All results below come from a machine-learned surrogate that estimates what the named method would give; none is a calculation or measurement. Some random noise has been added.

Density functional theory with ML-estimated r2SCAN+rVV10 puts the interfacial work of separation (both surfaces relaxed, impurity retained by the one that binds it more strongly) for zircon-type ScPO4(100) coated with Rh(001), with Cl at 0.56 monolayer coverage at the boundary (remark: this method failed a lab check: a work of adhesion's change between two substrates) at about 0.5 J/m2.
With ML-estimated HSE06, the pair dissociation energy (energy needed to split the neutral pair into isolated neutral defects) for the Cl_O substitutional defect in the first coordination shell of one La atom in place of a host Si atom in Si2N2O (Cmc21) is 6.4 eV.
We consider the Ru(0001)/rutile-type OsO2(110) boundary decorated with 8.3 atoms/nm² of F (remark: not checked against measurements), for which the ML-estimated r2SCAN work of separation (relaxed, with the impurity staying on whichever surface gives the lower energy) is 1.3 J/m².
For a system consisting of substitutional B on the Si site at the interface of SiGe(001) with an overlayer of Hf2Si (remark: an idealized interface), the ML-estimated r2SCAN interfacial dopant segregation energy is -0.7 eV.
For Ir(111)/V-ended VB2(0001) (aluminium diboride structure) with 5.6e14 H atoms per square centimetre between film and substrate (remark: not checked against measurements), the impurity-modified work of separation expected from ML-estimated r2SCAN is 4.36 J/m2.
With ML-estimated r2SCAN+rVV10, the work of separation for RuAl(110) deposited over 2.5 atoms/nm² of H on rhombohedral perovskite-type LaAlO3(10-14) (remark: this method failed a lab check: a work of adhesion's change between two substrates) is about 1.8 J/m².
What does ML-estimated r2SCAN give for the segregation energy per dopant atom of NiSb on Si(001) with a single Na interstitial at the interface (remark: an idealized interface)? -2.0 eV.
